Estimates for ideal, clean interfaces

* Pn-3m SiC2N4(111) on top of I4/mmm Ca4As2O(101): estimated r2SCAN+rVV10 work per unit area to separate the interface into two free surfaces 1.59 J m⁻²
* Pm-3m YPd3(100) on P4/mmm FePt(101): estimated r2SCAN+rVV10 work per unit area to separate the interface into two free surfaces 3.18 J m⁻²
* P6_3/mmc AuSn(0001) on top of Fm-3m Ag(111): estimated r2SCAN+rVV10 work per unit area to separate the interface into two free surfaces 1.95 J m⁻²
* I-42m Cu2CdSiTe4(001) on top of I4/mcm TlInSe2(211): estimated r2SCAN+rVV10 work per unit area to separate the interface into two free surfaces 0.45 J m⁻²
* Pnma LaLuO3(100) on top of I4mm Pb2ZrTiO6(100) [perovskite (110)]: estimated r2SCAN+rVV10 work per unit area to separate the interface into two free surfaces 2.73 J m⁻²
* Cmc2_1 Bi2SiO5(100) on top of Fd-3m Ca2Ta2O7(100): estimated r2SCAN+rVV10 work per unit area to separate the interface into two free surfaces 2.17 J m⁻²
* P-3m1 CaMg2As2(0001) on I4/m CsAgO(110): estimated r2SCAN+rVV10 work per unit area to separate the interface into two free surfaces 0.85 J m⁻²
* Cmcm HfGe2(010) on Fm-3m PtSn2(111): estimated r2SCAN+rVV10 work per unit area to separate the interface into two free surfaces 1.82 J m⁻²
* CrB-structured TaB(111)/Ti(0001) interface: estimated r2SCAN+rVV10 (remark: this method has passed no lab check, and failed one on pairs that react) reversible work per unit area to separate the interface into two free surfaces 5.2 J m⁻²
* Pm-3m PrHg(110) on top of Fm-3m NaCl(110): estimated r2SCAN+rVV10 (remark: this method failed a lab check: work of separation) work per unit area to separate the interface into two free surfaces 0.79 J m⁻²
* Fm-3m KCl(110) on top of R-3m CuRhO2(10-14): estimated r2SCAN+rVV10 work per unit area to separate the interface into two free surfaces 0.48 J m⁻²
* anti-rutile-structured Ti2N(101)/Pd(001) interface: estimated r2SCAN+rVV10 (remark: this method has passed no lab check, and failed one on pairs that react) reversible work per unit area to separate the interface into two free surfaces 4.05 J m⁻²